Estimates for ideal, clean interfaces

{"formula": "Pm-3m HoRh(111) on R32 Ni3S2(10-11)", "xc": "estimated r2SCAN+rVV10", "work of separation [J/m²]": 2.53}
{"formula": "F-43m InAs(110) on F-43m BN(110)", "xc": "estimated r2SCAN+rVV10", "work of separation [J/m²]": 0.46}
{"formula": "orthorhombic YSi(010)/hexagonal Pt2B(0001)", "xc": "estimated r2SCAN+rVV10", "work of separation [J/m²]": 3.23}
{"formula": "Pm-3m YPt3(100) on Cmcm TaB(010)", "xc": "estimated r2SCAN+rVV10", "work of separation [J/m²]": 5.45}